# Predictions of a model fitted to DFT for materials that may not exist (not first-principles results)

Task: estimate the ML-r²SCAN with HSE06 band edges result for interstitial O in Ba2Ac2O5 in P21/c (in the growth that favours it most) (remark: further charges may be stable).
Answer: E_form (EF at midgap) 0.10 eV

Task: estimate the ML-DD-RSH-CAM result for a Ru-for-Zn substitution in orthorhombic HgZn2Se2S in Cmc21 (remark: further charges may be stable).
Answer: donor level (+/0) above Ev 1.43 eV